AlN(0001) contacted by Hf2Ga / ML-r2SCAN with HSE06 band edges (remark: this method failed a lab check) / electron barrier: 2.50 eV